Estimates only: a machine-learned model predicted what each named method would give, and no value below is a calculation or measurement. Some random noise has been added.

In this work, the binding energy (positive if they attract) (between neutral defects) for the Cu-Zn pair (Cu_Si–Zn_Si) in diamond cubic silicon at the ML-estimated HSE level is 1.45 eV.
ML-estimated HSE puts the complex binding energy (energy released on pairing) for neutral pair from neutral constituents for Zr on Ge's site next to interstitial Cr in zinc-blende SiGe (F-43m, an ordered alloy) at about 1.2 eV.
What does ML-estimated HSE give for the stepwise interstitial binding energy of interstitial Al added to a vacancy whose nearest neighbours include two Bi in Ge (germanium) (remark: all defects neutral)? 3.5 eV.
As for the complex formed by a Si vacancy and Hf in an interstitial position in elemental silicon, the pairing energy (positive if bound) for neutral pair from neutral constituents with ML-estimated HSE comes out at 3.22 eV.
The predicted pairing energy (positive = bound) for neutral pair from neutral constituents for the Pd_i–Zn_i center in diamond-cubic Ge (Fd-3m), using ML-estimated HSE, is 1.0 eV.
Entry for an interstitial Zr atom bound to a cluster of two Be substituted next to a vacancy in Si (remark: all defects neutral): ML-estimated HSE binding energy of the added interstitial = about 3.57 eV.
For the E_bind (neutral defects, energy released on pairing) of In on Ge's site next to Nb on Si's site in zinc-blende SiGe (F-43m, an ordered alloy), ML-estimated HSE yields 0.8 eV.
The predicted binding energy of the added interstitial for a single W interstitial attached to a complex of one vacancy and one Bi on adjoining lattice sites in diamond-cubic Ge (Fd-3m) (remark: all defects neutral), using ML-estimated HSE, is about 2.9 eV.
ML-estimated HSE predicts the binding energy Eb (neutral defects, positive = bound) for Mo on Ge's site next to interstitial Pd in diamond-cubic Ge (Fd-3m) to be 1.2 eV.
With the ML-estimated HSE functional, the E<sub>bind</sub> (neutral defects, isolated defects minus complex) for a sulfur–iron defect pair (S<sub>Ge</sub>–Fe<sub>Ge</sub>) in α-germanium works out to 2.1 eV.
The ML-estimated HSE value of the binding energy of the complex for neutral defects (isolated defects minus complex) for Y on Ge's site next to interstitial Co in diamond-cubic Ge (Fd-3m) is 1.6 eV.
